## bcc Na(110)/orthorhombic Cu$_3$Sn(001)
ML-r2SCAN+rVV10 results
remark: this method failed a lab check
work of separation per unit area: 1.20 J m⁻²

## K3Ag5Se5 (C2221), (110) surface
ML-r2SCAN+rVV10 results
surface energy per unit area: 0.38 J m⁻²

## amorphous niobium-boron (14 at.% Nb and 86 at.% B)
ML-r2SCAN with HSE06's shift results
remark: a learned potential made the glass; this method failed a lab check
predicted E$_g$ (Tauc): 3.00 eV

## hexagonal CdAl$_8$B$_{14}$(10$\bar{1}$1) surface (P$\bar{6}$m2, hexagonal)
ML-RPBE results
E$_{ads}$(H) from RPBE: -0.48 eV

## amorphous As45S55
ML-HSE06 results
remark: a learned potential made the glass
predicted bandgap energy with band tails omitted: 2.58 eV

## MgV2O6 (Pbcn), Mo on V's site
ML-DD-RSH-CAM results
remark: further charges may be stable
(+/0) level relative to the valence band maximum: 2.52 eV

## tetragonal KAlPo$_2$ (I4/mcm, tetragonal)
ML-r2SCAN results
predicted bandgap: 1.65 eV

## orthorhombic CuY$_2$Cd (Pmma, orthorhombic)
ML-r2SCAN results
bulk modulus B: 65 GPa

## interface of GaAs$_{0.1875}$P$_{0.8125}$ with Al$_{0.1875}$Ga$_{0.8125}$P grown on GaAs(110)
ML-HSE06 + SOC results
remark: this method failed a lab check
CBO (Al$_{0.1875}$Ga$_{0.8125}$P relative to GaAs$_{0.1875}$P$_{0.8125}$): -0.04 eV

## P63/mmc Tm(10-11) on F-43m AlP(110)
ML-r2SCAN+rVV10 results
remark: this method failed a lab check
work of separation per unit area: 2.40 J m⁻²

## amorphous Hf$_{0.9}$Al$_{0.1}$O$_{1.95}$ on top of 1L-MoS$_2$
ML-r2SCAN with hybrid band edges results
remark: a learned potential made the glass; this method failed a lab check
CBO (Hf$_{0.9}$Al$_{0.1}$O$_{1.95}$ relative to MoS$_2$): 2.35 eV

## orthorhombic Ba$_2$In$_5$P$_5$ (Pnma, orthorhombic), substitutional oxygen on the phosphorus site ($\mathrm{O_{P}}$)
ML-HSE06 results
remark: further charges may be stable
(+/0) level relative to the valence band maximum: 0.51 eV